Estimates, from a fitted model

Moreover, SiCr2Ga has an ML-estimated longitudinal speed of sound of 5.1 km/s.